{"compound": "LiCd2GaS4 (010)", "space_group": "Cm", "method": "ML-r²SCAN", "VBM depth below vacuum [eV]": 6.26}
{"compound": "Zr0.6Hf0.4B1.8/MoS2 monolayer interface", "method": "ML-r2SCAN with hybrid band edges", "remark": "a learned potential made the glass; this method failed a lab check", "Ec(insulator) - Ec(semiconductor) [eV]": 1.44}
{"compound": "crystalline CoTcN2 on a HfO2 substrate", "method": "ML-r²SCAN", "remark": "a learned potential made the glass; this method failed a lab check", "EWF [eV]": 4.27}
{"compound": "amorphous B54N33La13 oxide", "method": "ML-r²SCAN", "remark": "a learned potential made the glass", "εs": 7.50}